Neural-network predictions for known or invented materials.

With ML-r2SCAN+rVV10, we obtain for Ir(001) on SiC(110) (zinc blende structure) (remark: this method failed a lab check) a work of separation of 4.6 J/m².
Calculations on LiMnB2Ru (space group P4/mbm) with ML-r2SCAN yield a plasma frequency of 3.2 eV.
With ML-r2SCAN+rVV10, we obtain for the (211) surface of (ScF3)(NF3) (space group P212121) a surface energy of 0.3 J/m2.
Calculations on the junction between NaSbO3 and KTaO3, strained to CaTiO3 (001) with an ML model of a dielectric-dependent hybrid + SOC (remark: this method failed a lab check) yield an electron barrier from the first layer into the second of 0.7 eV.
With ML-r2SCAN+rVV10, we obtain for Fm-3m HoS(100) on F-43m ZnSe(111)A (remark: this method failed a lab check) a work of separation of 1.0 J/m².
Calculations on a (100)-oriented surface of Li2MnGeO4 (space group Pmn21) (from the bulk band edges) with ML-HSE06 yield an ionization energy of 6.3 eV.
With ML-r2SCAN, we obtain for the P–Se antisite pair in Ag3PSe4 (space group Pmn21) (charge: 0) an energy to exchange two nearby atoms of 2.8 eV.
With ML-r2SCAN+rVV10, we obtain for a (10-1)-oriented surface of LiTlSnSe2 (space group C2/m) an ionization energy of 4.3 eV.
Calculations on ZnScGaO4 (space group P2/m) with ML-r2SCAN yield a bulk modulus of 170 GPa.
With ML-r2SCAN+rVV10, we obtain for In2Te4S (space group P-1) a shear modulus of 12 GPa.
With ML-r2SCAN+rVV10, we obtain for a-Hf0.66B0.34O1.83 (remark: a learned potential made the glass) a density of 7.4 g/cm³.
With ML-r2SCAN, we obtain for Ag2SbPS4 (space group Cm) a static permittivity of 16.
With ML-r2SCAN with HSE06 band edges, we obtain for interstitial arsenic in Tl5As3S3 (space group Pmm2) (remark: further charges may be stable) a transition level above valence band (+1/0) of 0.5 eV.
With ML-HSE06 with spin-orbit coupling where it matters, over all directions, we obtain for Pr2MgNiO6 (space group P63mc) a mean electron mass of 1.5 m_e.
Calculations on the Pt–Sn antisite pair in Pd6Pt3Sn (space group P21/m) (charge: 0) with ML-r2SCAN yield an energy to exchange two nearby atoms of -0.2 eV.
With ML-HSE06 + SOC, we obtain for In0.875Ga0.125P/AlAs0.125P0.25Sb0.625 on InP(110) (remark: this method failed a lab check) an electron barrier from the first layer into the second of 0.5 eV.
Calculations on a (100)-oriented surface of NiGeBi (space group P21/c) with ML-RPBE yield an adsorption energy of H by RPBE of 0.2 eV.
With ML-r2SCAN, we obtain for LiHC2O2 (space group P-1) an electronic permittivity by r2SCAN of 2.6.
With ML-r2SCAN+U and HSE06, we obtain for KNaNi3Ge5O14 (space group P-1) a static permittivity of 8.
Calculations on Mg12Ge8Se7S (space group Cmmm) with ML-r2SCAN+rVV10 yield a plasma frequency of 2.8 eV.
Calculations on MnLa2Se4 (space group Fd-3m) with ML-r2SCAN yield a mean electron mass of 0.6 m_e.
Calculations on the Ga–Si antisite pair in Ga5Si3 (space group P63/mcm) (charge: 0) with ML-r2SCAN yield an energy to exchange two nearby atoms of 0.0 eV.
Calculations on CaNi4Zn (space group P-6m2) with ML-r2SCAN yield an energy of formation of -0.2 eV/atom.
Calculations on VPtAs (space group P-62m) with ML-r2SCAN yield an estimated band gap of 0.0 eV.